Estimated by a model fitted to DFT

At the ML-predicted r²SCAN+rVV10 level, Cmcm InI(001) on I41/amd CaCrO4(100) shows a work of separation W_sep of 0.52 J m⁻².
According to ML-predicted r²SCAN+rVV10, a Po (100)/hexagonal BN (0001) stack (remark: this method failed a lab check: work of separation) has a work of separation W_sep of 0.42 J m⁻².
At the ML-predicted r²SCAN+rVV10 level, a TaB₂ (101̄1)/NaRhO₂ (0001) stack (remark: this method failed a lab check: work of separation) shows a work of separation W_sep of 0.86 J m⁻².
At the ML-predicted r²SCAN+rVV10 level, a Pd₇Se₂ (100)/BiGaO₃ (100) stack (remark: this method failed a lab check: work of separation) shows a work of separation W_sep of 1.16 J m⁻².
At the ML-predicted r²SCAN+rVV10 level, a Mo₃Al₂C (110)/RbAu (110) stack (remark: this method failed a lab check: work of separation) shows a work of separation W_sep of 1.46 J m⁻².
At the ML-predicted r²SCAN+rVV10 level, a La₂O₂Te (103)/RbLuSe₂ (101̄4) stack shows a work of separation W_sep of 1.04 J m⁻².
At the ML-predicted r²SCAN+rVV10 level, Co (0001) on a B-terminated MoB₂ (0001) substrate (remark: this method has passed no lab check, and failed one on pairs that react) shows a work of separation W_sep of 4.58 J m⁻².
At the ML-predicted r²SCAN+rVV10 level, a Pt₃Si (101̄)/RbCl (100) stack (remark: this method failed a lab check: work of separation) shows a work of separation W_sep of 0.65 J m⁻².
At the ML-predicted r²SCAN+rVV10 level, a CoSn (0001)/SrPd₅ (0001) stack shows a work of separation W_sep of 3.87 J m⁻².
According to ML-predicted r²SCAN+rVV10, a TaC (100)/KBr (100) stack (remark: this method failed a lab check: work of separation) has a work of separation W_sep of 0.44 J m⁻².
At the ML-predicted r²SCAN+rVV10 level, Fm-3m TiN(100) on P63/mmc Ta4AlC3(0001) shows a work of separation W_sep of 2.75 J m⁻².
According to ML-predicted r²SCAN+rVV10, a Ta (100)/Pr₂O₂Se (011̄1) stack (remark: this method failed a lab check: work of separation) has a work of separation W_sep of 1.88 J m⁻².
At the ML-predicted r²SCAN+rVV10 level, a LiGa (111)/Ge₂ON₂ (110) stack (remark: this method failed a lab check: work of separation) shows a work of separation W_sep of 2.32 J m⁻².
At the ML-predicted r²SCAN+rVV10 level, a FeNi₃ (110)/Ge₄As₂Te₇ (0001) stack (remark: this method failed a lab check: work of separation) shows a work of separation W_sep of 1.92 J m⁻².
According to ML-predicted r²SCAN+rVV10, Fm-3m Li2S(110) on P42/mnm SnO2(100) has a work of separation W_sep of 0.83 J m⁻².
At the ML-predicted r²SCAN+rVV10 level, a SrMg₂Sb₂ (0001)/Si₂N₂O (100) stack shows a work of separation W_sep of 1.7 J m⁻².
At the ML-predicted r²SCAN+rVV10 level, a V₃S (110)/Au (100) stack shows a work of separation W_sep of 2.61 J m⁻².
According to ML-predicted r²SCAN+rVV10, R-3m NaLuS2(10-14) on P42/nmc ZrO2(001) has a work of separation W_sep of 0.8 J m⁻².
At the ML-predicted r²SCAN+rVV10 level, a TaTe₂ (201̄)/Rh (100) stack shows a work of separation W_sep of 1.91 J m⁻².
At the ML-predicted r²SCAN+rVV10 level, a LaPb₃ (100)/Mg (0001) stack shows a work of separation W_sep of 1.2 J m⁻².
At the ML-predicted r²SCAN+rVV10 level, a Ti₃AlN (100)/LaP (100) stack (remark: this method failed a lab check: work of separation) shows a work of separation W_sep of 2.64 J m⁻².
At the ML-predicted r²SCAN+rVV10 level, P63/mmc YCuO2(10-10) on I-42d MgSiAs2(100) shows a work of separation W_sep of 0.99 J m⁻².
According to ML-predicted r²SCAN+rVV10, a Nb₂C (100)/VB (010) stack has a work of separation W_sep of 4.88 J m⁻².
At the ML-predicted r²SCAN+rVV10 level, a PbI₂ (0001) [4H polytype]/Ag₂BaGeS₄ (100) stack shows a work of separation W_sep of 0.2 J m⁻².
At the ML-predicted r²SCAN+rVV10 level, a BaMoO₄ (001)/hexagonal CuAlO₂ (101̄0) stack shows a work of separation W_sep of 0.63 J m⁻².
According to ML-predicted r²SCAN+rVV10, a TiB₂ (101̄1)/Hf₃AlN (001) stack has a work of separation W_sep of 3.66 J m⁻².
According to ML-predicted r²SCAN+rVV10, P63/mcm Ta5N6(10-10) on Fm-3m Au(111) has a work of separation W_sep of 2.95 J m⁻².
At the ML-predicted r²SCAN+rVV10 level, P6/mmm ZrB2(0001) on Im-3m Mo(110) shows a work of separation W_sep of 5.81 J m⁻².
At the ML-predicted r²SCAN+rVV10 level, a Cu₂SiS₃ (010)/K₃Bi (101̄1) stack shows a work of separation W_sep of 0.78 J m⁻².
At the ML-predicted r²SCAN+rVV10 level, Im-3m Mo(110) on I41/a SrZnF4(101) (remark: this method failed a lab check: work of separation) shows a work of separation W_sep of 1.29 J m⁻².
According to ML-predicted r²SCAN+rVV10, an Yb (100)/TaNi₃ (001) stack has a work of separation W_sep of 3.03 J m⁻².
At the ML-predicted r²SCAN+rVV10 level, a Hf₂Ge (112)/YFeO₃ (110) stack (remark: this method failed a lab check: work of separation) shows a work of separation W_sep of 3.23 J m⁻².